# Values estimated by a neural network for known or invented materials (not calculations)

crystal; theory; remark; E_form [eV/atom]
hafnium zirconium oxynitride glass (Hf₀.₆₈Zr₀.₃₂O₁.₅₀₅N₀.₃₃); ML-r²SCAN+rVV10; a learned potential made the glass; -3.32